| Formula | Space group | System | Method | Remark | Result |
|---|---|---|---|---|---|
| Cu (111)/hexagonal CdS (11-20) | - | - | ML-r2SCAN+rVV10 | this method failed a lab check | work of separation 1.24 J/m² |
| Al2 Sb1 Yb8 | C2/m | - | ML-r²SCAN | - | plasma frequency 1.32 eV |
| Bi3 Cl8 Cu2 | C2/m | - | ML-r2SCAN+rVV10 | - | electron effective mass 1.02 m_e |
| CaCuSSe3 | P21 | - | ML-HSE | without LO-TO splitting | highest zone-center phonon 396 cm-1 |
| Ir1 La2 O12 Ta3 | P-1 | - | ML-r²SCAN | - | electronic permittivity 5.39 |
| amorphous Fe68B15Si17 | - | - | ML-r²SCAN | a learned potential made the glass; the modulus is about 15% above a fully relaxed glass's | Young's modulus 174 GPa |
| H18 N18 O6 Zn1 | C2 | - | ML-r2SCAN+rVV10 | - | hole mass 12.1 m_e |
| Li3 O3 Rh1 | R-3 | (0001) face | ML-r²SCAN | - | adsorption energy of H by r2SCAN 0.10 eV |